Ga3As2Se [Immm, no. 71] / ML-r2SCAN / resistivity ρ at 300 K: 20 μΩ cm